A fitted model's guesses (not first-principles results)

We ran ML-r2SCAN+rVV10 with HSE06 band edges on Pm-3m TmIn3(100) on R-3m B6P(01-12) (remark: this method failed a lab check; 4f levels left out) and found that its electron barrier is 1.28 eV.